The numbers that follow are not calculations or measurements: all are machine-learned estimates of what the specified method would give. Some random noise has been added.

Surrogate r2SCAN predicts the dopant segregation energy (positive if the dopant prefers the semiconductor interior to every interface site) for an interstitial Au atom at the interface of Si(110) with an overlayer of Ni3Ge (Cu3Au type) (remark: an idealized interface) to be -2.82 eV.
Surrogate r2SCAN predicts the interfacial dopant segregation energy for an extra Sc atom between lattice sites placed at the BaGe6-on-Si(110) interface (remark: an idealized interface) to be -2.4 eV.
Within the surrogate r2SCAN approximation, the interface segregation energy (lowest-energy interface site minus semiconductor bulk site) for substitutional Te where Y (hcp) meets Ge(001) (remark: an idealized interface) takes the value about -3.4 eV.
Surrogate r2SCAN | an extra O atom between lattice sites at the boundary between Si(001) and a film of Y5Sn3 (remark: an idealized interface) | interfacial segregation energy (energy at the preferred interface site, taking the semiconductor interior as zero) | about -0.60 eV
The energy of segregation (dopant at the optimal interface site minus dopant in the semiconductor) for the Pd interstitial located at the Si(001)/amorphous Al0.6Ti0.4O1.7 boundary (remark: an idealized interface; a learned potential made the glass), according to surrogate r2SCAN, is -0.5 eV.
For a single C atom replacing Si at the buried interface of Pd3P-covered SiGe(001) (remark: an idealized interface), the surrogate r2SCAN bulk-to-interface transfer energy (dopant energy at the best interface site minus that in the semiconductor) is about -0.3 eV.
For As on the Si sublattice where amorphous Ta0.7La0.3O2.2 meets Si(001) (remark: an idealized interface; a learned potential made the glass), the surrogate r2SCAN interface segregation energy is -0.2 eV.
For the B_Ge substitutional defect at an interface site in the MoSi2/Ge(111) stack (remark: an idealized interface), we find the surrogate r2SCAN segregation energy (energy change on moving the dopant from inside the semiconductor to its most stable interface site) to be -0.25 eV.
Question: For the Bi-on-Si substitution at an interface site in the VGe2/Si(001) stack (remark: an idealized interface), what is the dopant segregation energy (positive if the dopant prefers the semiconductor interior to every interface site) in surrogate r2SCAN? Answer: -1.16 eV.
System: WC on Ge(111) with one Na atom in an interstitial position at the interface (remark: an idealized interface); functional: surrogate r2SCAN; bulk-to-interface transfer energy (dopant energy at the best interface site minus that in the semiconductor): 0.1 eV.
At the surrogate r2SCAN level, the interfacial dopant segregation energy for PtSi (MnP type) on Ge(111) with a single Hf interstitial at the interface (remark: an idealized interface) is -3.4 eV.
The segregation energy obtained with surrogate r2SCAN for the Fe_i defect at the Si(001) face beneath a layer of Pd3B (relaxed from COD 1511295) (remark: an idealized interface) is -2.23 eV.
For the best-site segregation energy for Sn substituting for Ge at the buried interface of Gd3Si5 (AlB2 type with ordered vacancies)-covered Ge(110) (remark: an idealized interface), the surrogate r2SCAN value is -0.5 eV.
The surrogate r2SCAN number for the interface segregation energy of vanadium at an interstitial site at the buried interface of GdSi2 (ThSi2 type)-covered Si(001) (remark: an idealized interface) is about -2.2 eV.
